Estimates, from a fitted model

# ML-estimated formation enthalpy [eV/at.]; ML-estimated modulus of compression [GPa]; ML-estimated Young modulus [GPa]; ML-estimated Debye temperature [K]
Ge₃RuSe₈: -0.33 21 34 178
PdMo₂K₄Cl₁₆: -1.4 14 16 165
BiAg₃S₃: -0.21 32 24 134
RbGe₃: -0.16 27 39 215
Ru₆Mo₂₃ (Fm3̄m, no. 225): 0.04 280 290 405
Nb₅Ce₉O₅: -1.6 80 90 218
TiSeS₄: -0.77 24 37 235
TeN₂ (P4₁2₁2, no. 92): 0.65 24 38 209
silane: 0.03 3.5 7.5 221
Al₂NaCu₄B₈Br₃O₁₈: -2.2 75 110 475
MgSN₄: -0.17 52 80 500
Mg2VS5H: -1.1 38 50 308
Mg₂Sc: -0.10 51 69 392
Os₂O₅: -1.0 210 270 430
PSI: -0.18 13 22 153
O₂FeGa: -1.8 170 170 482
Ag₈Sc₂Se₇: -0.63 56 45 177
Li3Ga2SbO7: -2.2 110 160 538
MgCu4: -0.07 110 110 317
TlFeF6: -2.2 22 50 255
CoS₆O₁₃: -1.2 21 32 284
Ca4Mn6B4H6O19: -2.3 90 100 480
BiP₅O₁₄: -2.2 50 80 412
aluminum monobromide: -0.9 19 30 213
cadmium nitride: 0.25 110 110 279
HgTaCl₇: -1.2 13 18 132
Al₀.₈₃₆₆B₂Ga₀.₀₅₃₄: -0.11 170 270 848
TeO: -0.8 34 58 221
Al₃Nb₂ (Fdd2, no. 43): -0.40 150 220 495
Be2Cl17Li4Ru3: -1.3 17 22 205
La0.94Nd0.06CoO2.985: -2.6 150 190 427
Cu₃V₂Sr₂Te₂O₁₆: -1.9 67 90 360